Estimated by a model fitted to DFT

cubic MgAg(100)/orthorhombic calcium zirconate (100) by ML-r²SCAN+rVV10 (remark: this method failed a lab check: work of separation) -> work of separation 1.3 J/m²
hexagonal InGaO3(0001)/trigonal Cs2PtC2(10-10) by ML-r²SCAN+rVV10 -> work of separation 0.7 J/m²
C15 LuIr2(111)/trigonal V6C5(0001) by ML-r²SCAN+rVV10 -> work of separation 5.4 J/m²
orthorhombic Ir2Si(001)/orthorhombic gold(III) oxide (010) by ML-r²SCAN+rVV10 (remark: this method failed a lab check: work of separation) -> work of separation 3.2 J/m²
orthorhombic scandium monogermanide (010)/cubic cadmium telluride (110) by ML-r²SCAN+rVV10 (remark: this method failed a lab check: work of separation) -> work of separation 0.8 J/m²
titanium disilicide (001) (Fddd)/orthorhombic Ti9Se2(010) by ML-r²SCAN+rVV10 -> work of separation 2.6 J/m²
tetragonal Hf5Te4(110)/tetragonal praseodymium oxyiodide (001) by ML-r²SCAN+rVV10 (remark: this method failed a lab check: work of separation) -> work of separation 0.3 J/m²
P63/mmc Sm(0001) on Pnma Cr3C2(101) by ML-r²SCAN+rVV10 -> work of separation 3.7 J/m²
P-62m TaN(10-11) on Pnma GdScO3(100) by ML-r²SCAN+rVV10 (remark: this method failed a lab check: work of separation) -> work of separation 2.4 J/m²
Mg-terminated magnesium diboride (0001) (aluminium diboride type)–titanium(0001) interface by ML-r²SCAN+rVV10 (remark: this method has passed no lab check, and failed one on pairs that react) -> work of separation 2.7 J/m²
tetragonal yttrium tetraboride (100)/1T-PtTe2(0001) by ML-r²SCAN+rVV10 -> work of separation 1.5 J/m²
tetragonal calcium hydride chloride (001)/cubic titanium nickel tin (100) by ML-r²SCAN+rVV10 -> work of separation 0.4 J/m²
tetragonal dizirconium silicide (001)/cubic barium sulfide (100) by ML-r²SCAN+rVV10 (remark: this method failed a lab check: work of separation) -> work of separation 1.3 J/m²
D03 triiron aluminide (100)/cubic titanium nickel tin (110) by ML-r²SCAN+rVV10 (remark: this method failed a lab check: work of separation) -> work of separation 3.4 J/m²
Fm-3m TaN(100) on Pnma NiSi(011) by ML-r²SCAN+rVV10 -> work of separation 2.4 J/m²
fcc gold(111)/hexagonal vanadium aluminum carbide (0001) by ML-r²SCAN+rVV10 -> work of separation 4.4 J/m²
hexagonal BaAgP(11-20)/cubic lithium antimonide (111) by ML-r²SCAN+rVV10 -> work of separation 0.9 J/m²
trigonal tin diselenide (0001)/rhombohedral RbErO2(10-14) by ML-r²SCAN+rVV10 -> work of separation 0.4 J/m²
α-W(110)/cubic Sc3InN(100) by ML-r²SCAN+rVV10 -> work of separation 3.6 J/m²
L12 HfIr3(100)/orthorhombic LaRh(010) by ML-r²SCAN+rVV10 -> work of separation 4.1 J/m²
orthorhombic SrCaGe(001)/rhombohedral KLaTe2(0001) by ML-r²SCAN+rVV10 -> work of separation 0.6 J/m²
rhombohedral nickel chloride (0001)/orthorhombic calcium sulfate (001) by ML-r²SCAN+rVV10 -> work of separation 0.2 J/m²
body-centered tetragonal indium(001)/orthorhombic SrGd2O4(001) by ML-r²SCAN+rVV10 (remark: this method failed a lab check: work of separation) -> work of separation 0.8 J/m²
cubic erbium antimonide (100)/β-Mo2N(101) by ML-r²SCAN+rVV10 -> work of separation 2.8 J/m²